A machine-learned model estimated all of the following values to approximate the stated functional; they are not calculations or measurements. Some random noise has been added.

[surrogate r2SCAN] The interface segregation energy (referenced to the dopant inside the semiconductor, negative if the best interface site attracts it) for Ti at an interstitial site at the Pd3P/SiGe(100) interface (remark: an idealized interface) is -2.6 eV.
For the segregation energy per dopant atom for the Se_Si substitutional defect at the junction of gadolinium disilicide and silicon(110) (remark: an idealized interface), the surrogate r2SCAN value is about -2.76 eV.
Property: segregation energy (dopant energy at the best interface site minus that inside the semiconductor); system: an interface between HfW2 and silicon(110) containing the In_Si substitutional defect (remark: an idealized interface); surrogate r2SCAN value: -1.3 eV.
For Cu at an interstitial site at the interface of SiGe(100) with an overlayer of a-Dy2O3 (remark: an idealized interface; a learned potential made the glass), the surrogate r2SCAN interface segregation energy (lowest-energy interface site minus semiconductor bulk site) is -0.9 eV.
Property: dopant segregation energy (best interface site relative to the semiconductor interior, negative if the interface is preferred); system: the barium (bcc)/SiGe(110) heterointerface hosting Al at a site normally held by Si (remark: an idealized interface); surrogate r2SCAN value: about -0.8 eV.
If surrogate r2SCAN is used for an interstitial Ti atom located at the silicon(111)/molybdenum (bcc) boundary (remark: an idealized interface), the resulting segregation energy per atom (most stable interface position minus a position inside the semiconductor) is -2.33 eV.
With surrogate r2SCAN, the segregation energy per dopant atom for the F interstitial at the junction of scandium and silicon(100) (remark: an idealized interface) is -2.0 eV.
